To the reader: each result here is what a machine-learned model estimates the named functional would give, not a calculation or measurement. Some random noise has been added.

The estimated r²SCAN+rVV10 result for the work of separation (relaxed, with the impurity staying on whichever surface gives the lower energy) of W(110) in contact with MoN(10-11) across an interface containing nitrogen impurities at 1.2e15 cm⁻² (remark: this method has passed no lab check, and failed one on pairs that react) is 3.2 J/m^2.
Estimated DFT (r2SCAN) puts the relaxed film-substrate work of separation for the Au(001)/Hf-terminated SrHfO3(101) stack with boron at 13.6 atoms per nm² between the layers (remark: not checked against measurements) at 1.3 J/m^2.
The work of separation (relaxed, with the impurity staying on whichever surface gives the lower energy) that estimated r²SCAN+rVV10 assigns to the V(110)/LaInO3(100) interface after the addition of 7.4 atoms of nitrogen per square nanometre (remark: this method failed a lab check: a work of adhesion's change between two substrates) is about 1.9 J/m^2.
Entry for a layer of Ta(110) on a substrate of NaCl(001) with 5.8e14 chromium atoms per square centimetre sandwiched between them (remark: this method failed a lab check: a work of adhesion's change between two substrates): estimated r²SCAN+rVV10 relaxed film-substrate work of separation = 0.5 J/m^2.
Checked the estimated r²SCAN+rVV10 work of separation after relaxation for Sn-terminated Zr2SnC(0001) covered first with a sheet density of 1.1e15 fluorine atoms per cm² and then with Na(110) (remark: this method has passed no lab check, and failed one on pairs that react) and got about 1.98 J/m^2.
For the Pt(111)-on-α-cristobalite-type SiO2(001) interface carrying oxygen impurities at 2.8e14 cm⁻² (remark: this method failed a lab check: a work of adhesion's change between two substrates), the work of separation expected from estimated r²SCAN+rVV10 is 1.56 J/m^2.
If estimated r²SCAN+rVV10 is used for the Os(0001)/YF3(001) boundary decorated with manganese impurities at 1.0e15 cm⁻² (remark: this method failed a lab check: a work of adhesion's change between two substrates), the resulting impurity-modified work of separation is 1.4 J/m^2.
Next is Ta(110) on WSi2(101) with manganese at 1/4 monolayer coverage trapped beneath the film (remark: this method has passed no lab check, and failed one on pairs that react), where estimated r²SCAN+rVV10 puts the interfacial work of separation at 4.4 J/m^2.
[estimated r²SCAN+rVV10] The work of separation (relaxed separated slabs minus the joined interface, per unit area, with the impurity on its preferred side) for Al(111)/MgB-terminated MgB2(10-14) with fluorine at 3/4 monolayer coverage between film and substrate (remark: this method has passed no lab check, and failed one on pairs that react) is about 0.9 J/m^2.
Estimated work of separation after relaxation for the Cu(111)-on-V2O5(001) interface carrying 13.5 silicon atoms per square nanometre (remark: this method failed a lab check: a work of adhesion's change between two substrates) (estimated r²SCAN+rVV10): 1.4 J/m^2.
[estimated r²SCAN+rVV10] The interfacial work of separation (both surfaces relaxed, impurity retained by the one that binds it more strongly) for the Ta(110)/tetragonal zirconia-type ZrO2(001) interface with sulfur at a dose of 9.0e14 cm^-2 (remark: this method failed a lab check: a work of adhesion's change between two substrates) is 0.4 J/m^2.
The predicted relaxed separation work (lower of the values for leaving the impurity on the film or on the substrate) for the W(110)-on-Ta2C(01-11) interface carrying 10.3 atoms/nm² of hydrogen (remark: not checked against measurements), using estimated DFT (r2SCAN), is 3.0 J/m^2.
